Estimates from a network trained on simulations:

[ML-r²SCAN+rVV10] ZrGeTe4(010) on top of Ti4O5(100) (remark: this method failed a lab check): work per unit area to separate the interface into two free surfaces = 1.32 J m⁻²
[ML-r²SCAN+rVV10] V2O5(001) on top of CsF(100) (remark: this method failed a lab check): work per unit area to separate the interface into two free surfaces = 0.23 J m⁻²
[ML-r²SCAN+rVV10] Au(111) on top of Nb(110) (remark: this method failed a lab check): work per unit area to separate the interface into two free surfaces = 3.76 J m⁻²
[ML-r²SCAN+rVV10] Fm-3m Xe(110) on P63/mmc MoTe2(0001) (remark: this method failed a lab check): work per unit area to separate the interface into two free surfaces = 0.15 J m⁻²
[ML-r²SCAN+rVV10] Ag(100) on top of CuS(0001) (remark: this method failed a lab check): work per unit area to separate the interface into two free surfaces = 1.46 J m⁻²
[ML-r²SCAN+rVV10] TaB2(0001) on top of Bi2GeTe4(0001) (remark: this method failed a lab check): work per unit area to separate the interface into two free surfaces = 2.09 J m⁻²
[ML-r²SCAN+rVV10] P63mc CdBr2(0001) [4H polytype] on Fd-3m Si(110), fit 2 (remark: this method failed a lab check): work per unit area to separate the interface into two free surfaces = 0.18 J m⁻²
[ML-r²SCAN+rVV10] LiCl(100) on top of La2TiO5(001), fit 2 (remark: this method failed a lab check): work per unit area to separate the interface into two free surfaces = 0.80 J m⁻²
[ML-r²SCAN+rVV10] LaSe(100) on top of CaCd2P2(0001) (remark: this method failed a lab check): work per unit area to separate the interface into two free surfaces = 0.99 J m⁻²
[ML-r²SCAN+rVV10] W2B(211) on top of NbPd3(001) (remark: this method failed a lab check): work per unit area to separate the interface into two free surfaces = 5.19 J m⁻²
[ML-r²SCAN+rVV10] Pm-3m MgAg(111) on Pnma GeSe(001) (remark: this method failed a lab check): work per unit area to separate the interface into two free surfaces = 1.09 J m⁻²
[ML-r²SCAN+rVV10] CaF2(111) on top of CdSiAs2(110) (remark: this method failed a lab check): work per unit area to separate the interface into two free surfaces = 0.50 J m⁻²
[ML-r²SCAN+rVV10] CaO(100) on top of TaC(100) (remark: this method failed a lab check): work per unit area to separate the interface into two free surfaces = 0.90 J m⁻²
[ML-r²SCAN+rVV10] P63/mmc Pt2Si3(0001) on R-3m GaGeTe(0001) (remark: this method failed a lab check): work per unit area to separate the interface into two free surfaces = 0.55 J m⁻²
[ML-r²SCAN+rVV10] Cmcm YSi(010) on C2/m HgCdO2(11-1) (remark: this method failed a lab check): work per unit area to separate the interface into two free surfaces = 2.92 J m⁻²
[ML-r²SCAN+rVV10] Cu2CdGeTe4(001) on top of InGaSb2(001) [zincblende (100)] (remark: this method failed a lab check): work per unit area to separate the interface into two free surfaces = 0.88 J m⁻²